I4/mmm TiGa3(112) on P4/nmm WO3(001) was studied in ML-r²SCAN+rVV10 with HSE06 band edges (remark: this method failed a lab check), where its Schottky barrier to the conduction band equals -0.80 eV.
AuGa on top of AlN(0001) was studied in ML-r²SCAN with HSE06 band edges (remark: this method failed a lab check), where its Schottky barrier to the conduction band equals 2.49 eV.
Within ML-HSE, Y₄Th₂UO₁₃ in R3̄m is found to have an estimated electronic band gap of 3.10 eV.
Ge₃O₄ in P4₂/mbc was studied in ML-HSE, where its optical permittivity ε_opt equals 4.72.